Machine-learning estimates, not calculations

According to ML-estimated HSE06, a single Be interstitial as a nearest neighbour of F at an interstitial site in zinc-blende SiGe (F-43m) (an ordered alloy) has a neutral binding energy of 1.02 eV. At the ML-HSE06 level, Fe on Zr's site next to S on O's site in monoclinic ZrO2 (P21/c) shows a neutral-state association energy of 1.6 eV. According to ML-predicted HSE06, gallium replacing a tin atom next to magnesium at a tin site in litharge-type SnO (remark: shallow levels aren't counted) has a +1/-1 transition level relative to the CBM (downward) of 0.47 eV. At the surrogate HSE06 level, Al occupying one Si site next to Sc occupying one Si site in β-Si3N4 shows a charge-conserving binding energy for Al_Si(0) + Sc_Si(-1) → Al_Si–Sc_Si(-1) of 0.23 eV. According to ML-estimated HSE06, a nearest-neighbor pair of a carbon atom at an interstitial site and a magnesium atom occupying an indium site in ZB InP (remark: shallow levels aren't counted) has a ε(0/-1) above the valence band maximum of 1 eV. According to ML-HSE06, Ga atom at an interstitial site in charge state +3 in rhombohedral LiTaO3 has a migration energy of 1.76 eV. At the surrogate HSE06 level, a complex of B at a Hf site and a Sc_Hf substitution in monoclinic HfO2 shows a binding energy (positive if they attract) (B_Hf(+1) + Sc_Hf(-1) → B_Hf–Sc_Hf(0)) of 1.04 eV. According to surrogate r2SCAN, diffusing Nb interstitials with charge +2 in α-quartz SiO2 has a migration barrier of 0.6 eV. According to ML-HSE06, a complex of substitutional N on the As site and the Cl_i defect at nearest-neighbour separation in zinc-blende GaAs has a Fermi-level-dependent binding energy at the valence band's top of 0.79 eV. According to ML-HSE06, a complex of a Fe atom occupying a W site and Re in place of one W atom in 2H-WS2 has an equilibrium binding energy at mid-gap of 0.67 eV. According to surrogate HSE06, the 1NN complex of one Cl atom in place of a host O atom with substitutional Cd on the Al site in α-Al2O3 has a binding energy, neutral complex from neutral partners of 7.94 eV. At the ML-HSE06 level, the nearest-neighbour configuration of substitutional Y on the Ga site and Mg substituting for Ga in wurtzite GaN shows an equilibrium binding energy at the valence band's top of 0.08 eV. At the surrogate HSE06 level, the interstitial Cr atom in the 0 charge state in SiC (3C) shows an activation energy for migration of 2.55 eV. At the surrogate HSE06 level, the first-neighbour pair formed by the Be interstitial and interstitial Fe in 2H-WSe2 (remark: shallow levels aren't counted) shows a +1/0 charge-state transition energy above the VBM of 1.31 eV. According to surrogate r2SCAN, interstitially diffusing N with charge +3 in ZnO (P63mc) (wurtzite) has a long-range migration barrier of 1.23 eV. According to ML-HSE06, a complex of a Mo_Y substitution and an extra, interstitial Co atom in cubic Y2O3 (Ia-3) has a complex binding energy, Mo_Y(+2) + Co_i(+2) → Mo_Y–Co_i(+4) of -0.75 eV. According to surrogate HSE06, the Cl interstitial as a nearest neighbour of Li substituting for Zr in zircon (ZrSiO4) has a neutral complex dissociation energy of 5.13 eV. According to ML-estimated HSE06, an extra Mn atom between lattice sites as a nearest neighbour of C on the Si sublattice in Si-I has a binding energy when E_F lies at the valence band's top of -0.09 eV. At the estimated HSE06 level, Hf substituting for Zn paired with substitutional F on the Se site at nearest-neighbour distance in zinc-blende ZnSe shows a fixed-charge binding energy (q = -1) of 1.24 eV. According to ML-estimated HSE06, the V_C-Cu_i complex in diamond has a binding energy for E_F pinned at the valence band's top of 3.28 eV. At the surrogate HSE06 level, Zr on Ga's site next to interstitial H in crystalline InGaZnO4, with Ga and Zn ordered in rows shows a pair binding energy at total charge +2 of -0.16 eV. At the ML-HSE06 level, one Na atom in place of a host In atom immediately neighbouring one Li atom in an interstitial position in bixbyite In2O3 (remark: shallow levels aren't counted) shows a position of the 0/-1 level above the VBM of 0.6 eV. According to surrogate HSE06, a C atom at an interstitial site beside Cu in place of one Ge atom in alpha-quartz GeO2 (P3121) has a binding energy (positive if they attract) (Fermi level at the host's own trapped hole's level) of 2.17 eV. According to estimated r2SCAN, migration of interstitial S in LaAlO3 (R-3c) (rhombohedral, charge +2) has a migration barrier of 1.73 eV. At the ML-HSE06 level, the Ag_La-V_La pair in charge state -5 in La2O3 (hexagonal) shows an activation energy for migration of 1.38 eV. According to ML-estimated HSE06, Zr on Ga's site next to interstitial Cl in 3C-GaP has a neutral complex dissociation energy of 1.62 eV. At the estimated HSE06 level, interstitial P atoms [+3] in AlN (wurtzite) shows a diffusion barrier of 1.53 eV. At the surrogate HSE06 level, the C_O-S_O complex in rutile SnO2 (remark: shallow levels aren't counted) shows a ε(+2/0) above the valence band maximum of 2.56 eV. According to estimated HSE06, the Ag_Hf substitutional defect next to B at a site normally held by Zr in HfZrO4 (Pc) (an ordered alloy) has a pair binding energy at total charge 0 of 1.42 eV. At the surrogate HSE06 level, Ta hopping via vacancies in TiO2 (P42/mnm) (rutile, on Ti's site, paired with a vacancy of Ti, charge -3) shows a kinetic barrier to long-range diffusion of 2.45 eV. According to ML-predicted HSE06, a complex of N at an O site and substitutional Sb on the Ti sublattice in tetragonal SrTiO3 (I4/mcm) has an energy gain upon N_O(+3) + Sb_Ti(+1) → N_O–Sb_Ti(+4) of -0.05 eV. At the surrogate HSE06 level, one Cl atom in place of a host N atom paired with Cl occupying one N site at nearest-neighbour distance in orthorhombic Si2N2O shows a stabilization energy of the pair in Cl_N(+2) + Cl_N(+2) → Cl_N–Cl_N(+4) of -1.85 eV.